Task: estimate the ML-r²SCAN+rVV10 result for FrBaGa3Sb6P in #2.
Answer: bulk modulus B 31.7 GPa

Task: estimate the ML-r2SCAN meta-GGA result for the Ba2TeS2(PS4)2 (112) surface in #2 (from the bulk band edges).
Answer: E_vac − E_VBM 5.77 eV

Q: What does ML-r2SCAN meta-GGA give for Sc3Al5Cr6Ni5 in #5?
A: The heat of formation is -0.30 eV/atom.

Q: What does ML-r²SCAN with hybrid band edges give for a-Zr0.7Nb0.3O2.15 on GaN (remark: a learned potential made the glass; this method failed a lab check)?
A: The conduction-band offset ΔEc (Zr0.7Nb0.3O2.15 minus GaN) is 0.98 eV.

Task: estimate the ML-r²SCAN+rVV10 with HSE06 band edges result for a substitutional fluorine impurity at the sulfur site in MgZn2S3 in #9 (under the most favorable growth conditions for the defect) (remark: further charges may be stable).
Answer: midgap formation energy 1.21 eV

Task: estimate the ML-r2SCAN meta-GGA result for TiB/Si (111), with interfacial Pd.
Answer: γ_int 0.82 J m-2

Q: What does ML-r²SCAN+rVV10 give for amorphous C57Al25Nb18 oxide (remark: a learned potential made the glass)?
A: The density ρ is 3.05 g/cm³.

Task: estimate the ML-r2SCAN meta-GGA result for Nb5Cr6Ga in #166.
Answer: bulk modulus B 192 GPa

Q: What does ML-r2SCAN meta-GGA give for a neutral missing germanium atom in SnGe2Se4 in #166 (Ge-rich)?
A: The formation energy E_f is 0.66 eV.

Task: estimate the ML-HSE06 hybrid DFT result for InSi3N5 in #44.
Answer: electronic part of the relative permittivity (εel) 4.48

Task: estimate the ML-r²SCAN+rVV10 result for amorphous (Ga2O3)0.364(Al2O3)0.152(MgO)0.288(ZnO)0.197 (remark: a learned potential made the glass).
Answer: formation energy -2.36 eV/atom

Q: What does ML-r²SCAN+rVV10 give for the Mg2Sn2As3P (40-1) surface in #5 (from the bulk band edges)?
A: The E_vac − E_VBM is 5.32 eV.

Task: estimate the ML-r²SCAN+rVV10 result for Bi12H16N4O6S in #4.
Answer: average electron effective mass 0.50 m_0

Q: What does ML-r²SCAN+rVV10 give for As (0001) covered by KO (010), coincidence cell 2 (remark: this method failed a lab check)?
A: The work of separation W_sep is 0.34 J m-2.

Q: What does ML-r²SCAN+rVV10 with HSE06 band edges give for NiSb (10-10)/orthorhombic BaTiO3 (100) (remark: this method failed a lab check)?
A: The φBn is 0.78 eV.

Q: What does ML-r²SCANh give for CaAl12Sn5O24 in #6?
A: The predicted VBM–CBM gap is 3.91 eV.

Task: estimate the ML-r2SCAN meta-GGA result for Ti7Sn4 in #6.
Answer: resistivity ρ at 300 K 145 micro-ohm cm

Q: What does ML-RPBE give for the (001) surface of Hf2ZnGa in Amm2?
A: The RPBE adsorption energy of CO is -2.05 eV.

Task: estimate the ML-r2SCAN meta-GGA result for amorphous B54Fe46 (remark: a learned potential made the glass).
Answer: density ρ 6.46 g/cm³

Task: estimate the ML-r²SCAN+rVV10 result for Sc17Ir6SbO36 in #1.
Answer: G-modulus 65 GPa

Task: estimate the ML-r2SCAN meta-GGA result for a neutral missing scandium atom in Sc2Ge2O7 in #15 (Sc-rich).
Answer: formation energy E_f 14.77 eV

Q: What does ML-r2SCAN meta-GGA give for amorphous Co92Nb8 (remark: a learned potential made the glass)?
A: The density ρ is 8.93 g/cm³.

Task: estimate the ML-r2SCAN meta-GGA result for a dilute Ga solute in Ag in P63/mmc.
Answer: heat of solution with respect to the pure elemental solute -0.06 eV

Task: estimate the ML-RPBE result for the Ni2Al3 (01-11) surface in #164.
Answer: RPBE adsorption energy of H -0.16 eV